At the ML-r2SCAN+rVV10 and r2SCAN level, BaCa2Bi2 [P-3m1, trigonal] shows a highest polar longitudinal frequency of 186 cm-1.
At the ML-r²SCAN level, Zn2TaS3(PS4) [P-1, triclinic] shows a highest polar longitudinal frequency of 608 cm-1.
According to ML-r2SCAN+U and HSE06, MgNi2TeO6 [P21/c] has a highest polar longitudinal frequency of 772 cm-1.
According to ML-r2SCAN+rVV10 and r2SCAN, HfSiTe4 [Cmc21, orthorhombic] has a highest polar longitudinal frequency of 338 cm-1.
According to ML-r²SCAN, CaAs2O6 [P-31m, trigonal] has a highest polar longitudinal frequency of 780 cm-1.
According to ML-r2SCAN and r2SCAN+rVV10, ZnSb2F8 [C2/m, monoclinic] has a highest polar longitudinal frequency of 581 cm-1.
At the ML-r²SCAN level, LiSbF6 [R-3, rhombohedral] shows a highest polar longitudinal frequency of 697 cm-1.
At the ML-r²SCAN level, HfSn15O32 [Fmmm] shows a highest polar longitudinal frequency of 762 cm-1.
According to ML-r²SCAN, Cs2K3Sr5As5 [P321, trigonal] has a highest polar longitudinal frequency of 183 cm-1.
According to ML-r²SCAN, TlYCu2F8 [I422, tetragonal] has a highest polar longitudinal frequency of 552 cm-1.
At the ML-r²SCAN level, BaV2O6 [C2/c, monoclinic] shows a highest polar longitudinal frequency of 1039 cm-1.
According to ML-r2SCAN+rVV10 and r2SCAN, BaCd2TeSe2 [P4mm, tetragonal] has a highest polar longitudinal frequency of 202 cm-1.
At the ML-r²SCAN level, ScLaCdS4 [P21/m, monoclinic] shows a highest polar longitudinal frequency of 385 cm-1.
At the ML-r2SCAN+U and HSE06 level, BaLuCrSeO6 [R-3m, rhombohedral] shows a highest polar longitudinal frequency of 734 cm-1.
At the ML-r2SCAN+rVV10 and r2SCAN level, NaTmS2 [R-3m, rhombohedral] shows a highest polar longitudinal frequency of 319 cm-1.
At the ML-r2SCAN+rVV10 and HSE06 level, CuCl2 [C2/m, monoclinic] shows a highest polar longitudinal frequency of 334 cm-1.
According to ML-r²SCAN, LaTlO3 [C2/c] has a highest polar longitudinal frequency of 590 cm-1.
According to ML-r2SCAN+rVV10 and r2SCAN, Cs2SnCl6 [P21/c] has a highest polar longitudinal frequency of 320 cm-1.
According to ML-r2SCAN+rVV10 and r2SCAN, Zn5Ga2Te8 [I-4m2, tetragonal] has a highest polar longitudinal frequency of 231 cm-1.
According to ML-r2SCAN+U and HSE06, SnUO3 [Pm-3m, cubic] has a highest polar longitudinal frequency of 657 cm-1.
At the ML-r²SCAN level, HoUO4F [P21/c] shows a highest polar longitudinal frequency of 817 cm-1.
At the ML-r²SCAN level, Cd2Ge2As3Sb [C2, monoclinic] shows a highest polar longitudinal frequency of 265 cm-1.
According to ML-r2SCAN and r2SCAN+rVV10, BaSrMgSbAs [Cmc21, orthorhombic] has a highest polar longitudinal frequency of 272 cm-1.
At the ML-PBEsol+U level, NiSnGe2O7 [P1, triclinic] shows a highest polar longitudinal frequency of 865 cm-1.